Properties predicted by machine learning for materials that may not exist:

[ML-r²SCAN] Pd alloyed with Sb (T = 850 K): Gibbs energy of GB segregation = -0.3 eV
[ML-r²SCAN] S in hcp Co at 750 K: Gibbs energy of GB segregation = -0.9 eV
[ML-r²SCAN] Al alloyed with Na (T = 450 K): Gibbs energy of GB segregation = -0.8 eV
[ML-r²SCAN] Mo alloyed with Nb (T = 550 K): Gibbs energy of GB segregation = -0.1 eV
[ML-r²SCAN] Au alloyed with Pb (T = 800 K): Gibbs energy of GB segregation = -0.4 eV
[ML-r²SCAN] Al alloyed with W (T = 450 K): Gibbs energy of GB segregation = -0.4 eV
[ML-r²SCAN] O in Ag at 400 K: Gibbs energy of GB segregation = -0.4 eV
[ML-r²SCAN] Cu alloyed with Sc (T = 450 K): Gibbs energy of GB segregation = -0.9 eV
[ML-r²SCAN] K in Pt at 750 K: Gibbs energy of GB segregation = -1.3 eV
[ML-r²SCAN] Ga in Ir at 900 K: Gibbs energy of GB segregation = -0.4 eV
[ML-r²SCAN] Rh alloyed with Zr (T = 850 K): Gibbs energy of GB segregation = -0.5 eV
[ML-r²SCAN] Ca in Rh at 400 K: Gibbs energy of GB segregation = -1.3 eV
[ML-r²SCAN] Ir alloyed with Tc (T = 650 K): Gibbs energy of GB segregation = -0.1 eV
[ML-r²SCAN] Cu alloyed with Fe (T = 850 K): Gibbs energy of GB segregation = -0.1 eV
[ML-r²SCAN] Ni alloyed with Tc (T = 500 K): Gibbs energy of GB segregation = -0.2 eV
[ML-r²SCAN] Pd alloyed with Zn (T = 400 K): Gibbs energy of GB segregation = -0.1 eV
[ML-r²SCAN] Pd in Ta at 500 K: Gibbs energy of GB segregation = -0.6 eV
[ML-r²SCAN] La in Mo at 850 K: Gibbs energy of GB segregation = -2.1 eV
[ML-r²SCAN] Rh alloyed with Ba (T = 850 K): Gibbs energy of GB segregation = -2.1 eV
[ML-r²SCAN] B in an hcp Co matrix (T = 900 K): Gibbs energy of GB segregation = -1.3 eV
[ML-r²SCAN] Tc in Cu at 650 K: Gibbs energy of GB segregation = -0.3 eV
[ML-r²SCAN] Au alloyed with Ti (T = 800 K): Gibbs energy of GB segregation = -0.1 eV
[ML-r²SCAN] Pt alloyed with Te (T = 550 K): Gibbs energy of GB segregation = -0.8 eV
[ML-r²SCAN] Cu alloyed with Tc (T = 800 K): Gibbs energy of GB segregation = -0.3 eV